Machine-learning estimates, not calculations

[ML-estimated r2SCAN] zinc-blende ZnS, W substituting Zn and migrating via a Zn vacancy in charge state -3: migration barrier = 1.72 eV
[estimated r2SCAN] Si3N4 (P63/m), Sb migration by the interstitial mechanism, β-phase, charge +3: migration barrier = 0.37 eV
[estimated r2SCAN] ZrN, vacancy-assisted Mn on N sites (with V_N), rock-salt: kinetic barrier to long-range diffusion = 3.89 eV
[surrogate r2SCAN] Y3Al5O12, Ta atom at an interstitial site [0], garnet: migration barrier = 1.12 eV
[ML-estimated r2SCAN] orthorhombic Si2N2O, +2 state of interstitial Pt atoms: migration barrier = 0.97 eV
[ML-estimated r2SCAN] ZnSe, Zn-site La with an adjacent Zn vacancy carrying total charge -1, zinc-blende: hopping barrier for long-range diffusion = 1.78 eV
[estimated r2SCAN] InGaZnO4 (P2/m), interstitially diffusing Bi with charge +3, ordered crystalline: hopping barrier for long-range diffusion = 1.44 eV
[ML-estimated r2SCAN] GaSb (F-43m), F migration by the interstitial mechanism, zinc-blende, charge -1: migration enthalpy = 0.97 eV